(001)-oriented SnScTe surface in P4/nmm, no. 129; ML-r2SCAN+rVV10; work function 5.08 eV
(101)-oriented AlHfGe4 surface in Cccm, no. 66; ML-r²SCAN; work function 4.37 eV
IrAlBe2 in Fm-3m, (110) surface; ML-r²SCAN; work function 4.86 eV
YZr5Si4 in P4/m, (201) surface; ML-r²SCAN; work function 3.79 eV
(0001)-oriented Ru3CoLa2 surface in R-3m, no. 166; ML-r²SCAN; work function 2.34 eV
(10-12)-oriented Y3Au3K surface in P-6, no. 174; ML-r²SCAN; work function 2.83 eV
Zr2FeSb2 in Pmc21, (130) surface; ML-r²SCAN; work function 4.05 eV
(001)-oriented Hf2InP2Pd9Au2 surface in P4mm, no. 99; ML-r²SCAN; work function 4.93 eV